At the ML-r2SCAN+rVV10 level, HfGeTe2Se2 (P-1) shows an elastic modulus c$_{33}$ of 45 GPa.